{"compound": "YRhGe2", "space_group": "Cmcm", "method": "ML-DFT-r2SCAN", "resistivity ρ at 300 K [uOhm cm]": 29}
{"compound": "monoclinic NaSnF5(310)", "space_group": "C2/c, #15", "system": "from the bulk band edges", "method": "ML-DFT-HSE06", "ionization potential [eV]": 11.2}
{"compound": "LuLaRu2C2", "space_group": "Cm", "system": "(111) surface", "method": "ML-DFT-r2SCAN", "E_surf [J m⁻²]": 1.5}
{"compound": "monoclinic KSnPS4", "space_group": "P21, #4", "method": "ML-DFT-r2SCAN", "ion-clamped dielectric constant (r²SCAN)": 5.2}